| Crystal | Symmetry | Functional | Remark | Result |
|---|---|---|---|---|
| Sn3Mg5Ba2(011) | Ibam | ML-r2SCAN meta-GGA | - | work function 3.00 eV |
| β-Al1.25In0.5Ga0.25O3/β-Al0.25In0.25Ga1.5O3 on β-Al0.5In0.5GaO3(010) | - | an ML model of a dielectric-dependent hybrid + spin-orbit coupling | this method failed a lab check | hole barrier from the first layer into the second -0.20 eV |
| Tl2Cu2Se3 | Pnma | ML-HSE06 hybrid DFT | - | estimated band gap 0.03 eV |
| KTbS2(10-14)/WSe2(0001) stack, fit 2 | - | ML-r2SCAN+rVV10 with HSE06 band edges | 4f levels left out | valence offset (film less substrate) -0.37 eV |
| non-crystalline Si0.46Ta0.37La0.17O2.1 | - | an ML model of a learned potential | - | density 4.90 g/cm³ |
| GaZnSr2 | Fm-3m | ML-r2SCAN meta-GGA | - | plasma frequency 4.75 eV |
| Bi2Pt2Te | P21/m | ML-r2SCAN+rVV10 | - | bulk modulus 84 GPa |
| In2AuBa4(001) | I4/mmm | ML-r2SCAN meta-GGA | - | work function 2.53 eV |